Si₁₈.₂La₉.₇Al₆.₄Ta₁.₄O₆₄.₂ glass by an ML model of a learned potential => density 3.79 g/cm³
Al₁₈.₄Sc₁₇.₆Y₄O₆₀ glass by an ML model of a learned potential => density 3.64 g/cm³
gallium-germanium-silicon-tellurium glass (5 at.% Ga, 9 at.% Ge, 8 at.% Si and 78 at.% Te) by an ML model of a learned potential => density 5.18 g/cm³
amorphous Al57Si36Ta7 oxide by an ML model of a learned potential => density 3.00 g/cm³
amorphous Sb27Ge8Te65 by an ML model of a learned potential => density 5.92 g/cm³
Si₂₀.₃Ta₉.₃Al₆.₁O₄₆.₉N₁₇.₄ glass by an ML model of a learned potential => density 4.08 g/cm³
tin-germanium-tellurium glass (16 at.% Sn, 22 at.% Ge and 62 at.% Te) by an ML model of a learned potential => density 5.66 g/cm³
amorphous Si54Ti34Y12 oxynitride with 33% N by an ML model of a learned potential => density 3.50 g/cm³